MgSc$_6$Te$_2$ in P$\bar{6}$2m, #189 was studied in ML-r2SCAN, where its unscreened Drude plasma energy equals 2.07 eV.

Ba2Cu4SnBi3 in P-4m2 was studied in ML-r²SCAN+rVV10, where its unscreened Drude plasma energy equals 3.73 eV.

As$_2$FeS$_4$ in Fd$\bar{3}$m, #227 was studied in ML-r2SCAN, where its unscreened Drude plasma energy equals 1.46 eV.

Bi$_2$Mn in P6/mmm, #191 was studied in ML-r²SCAN+rVV10, where its unscreened Drude plasma energy equals 5.92 eV.

AgCa$_6$Pd$_5$ in Cmmm, #65 was studied in ML-r2SCAN, where its unscreened Drude plasma energy equals 4.30 eV.

Within ML-r2SCAN, AlRh$_2$Sr$_2$ in C2/c, #15 is found to have an unscreened Drude plasma energy of 3.03 eV.

AsFe$_4$HoTe in P$\bar{6}$m2, #187 was studied in ML-r2SCAN, where its unscreened Drude plasma energy equals 2.20 eV.

I$_4$Rh in Cmmm, #65 was studied in ML-r²SCAN+rVV10, where its unscreened Drude plasma energy equals 3.13 eV.